Estimates, from a fitted model

# ML-estimated band-gap energy [electron-volts]; ML-estimated formation energy [eV atom⁻¹]; ML-estimated highest phonon frequency [THz]; ML-estimated heat conductivity [W/(cm K)]
CoGe1.5Si1.5P3 | 1.0 -0.33 14.6 0.068
Sn3PSe5F (P2_1/c) | 1.7 -0.54 13.5 0.0074
K2Te2Pt (Ibam) | 1.3 -0.87 5.56 0.0116
In1.7Ga0.3HgSe4 | 1.5 -0.55 7.26 0.0105